{"compound": "cubic Mn", "space_group": "I-43m, cubic", "system": "dilute Te dopant", "method": "ML-DFT-r2SCAN", "dissolution energy from the elemental solute [eV]": 0.14}